ML-r2SCAN predicts that In$_3$AuMg$_{12}$ (space group P4/mmm) has a reflectance (550 nm) of 82.7 %. ML-r²SCAN+rVV10 gives CdZnK$_8$As$_4$ (space group P2$_1$) (at 300 K) a lattice thermal diffusivity of 0.49 mm²/s. ML-r2SCAN predicts that Ir$_2$PtRbO$_6$ (space group Cmmm) (remark: probably metallic, and in good metals electrons carry most of the heat) has a minimum lattice thermal conductivity of 0.94 W/(m K). ML-r²SCAN shifted to the HSE06 gap predicts that SrRaGeO$_3$ (space group C2/m) has a refractive index at long wavelengths of 2.04. ML-r2SCAN gives Mn$_2$ScSiC (space group Cmcm) an elastic constant (C33) of 288 GPa. ML-r2SCAN predicts that Hf$_2$SiSnSe$_2$S$_2$ (space group R$\bar{3}$) has an elastic constant (C44) of 19.6 GPa. ML-r²SCAN shifted to the HSE06 gap gives OsSi$_2$P$_4$ (space group Cc) a birefringence at 589 nm of 0.26. ML-r2SCAN gives Mg2NiCu3As4 (space group P-4m2) a resistivity times mean free path of 15.0 ×10⁻¹⁶ Ω m². ML-r²SCAN with HSE06 band edges gives Sc$_5$Si$_3$ deposited on Si (100), with Pt segregated at the interface (remark: this method failed a lab check) a hole barrier of 0.85 eV. ML-r²SCAN with HSE06 band edges predicts that Zn replacing Be in InBe$_2$PN$_4$ (space group Pmn2$_1$) (remark: further charges may be stable) has a transition level below conduction band (+1/0) of 4.03 eV. ML-r²SCAN + spin-orbit coupling gives AuKS$_2$ (space group P4/mbm) a valence spin splitting of 0.00 meV. ML-r2SCAN predicts that the (001) face of NdKO$_2$ (space group I4$_1$/amd) (from the bulk band edges) (remark: 4f levels left out) has an electron affinity of -0.18 eV.